ML estimates for possibly hypothetical materials:

Q: What does ML-DFT-r2SCAN give for NbFeGe2 [P21]?
A: The estimated band gap is 0.00 eV.

Q: What does ML-r²SCAN+U+rVV10 give for Rb3Pu3Tl3V2Cl24 [P-1] (remark: without LO-TO splitting)?
A: The highest zone-center phonon is 333 cm-1.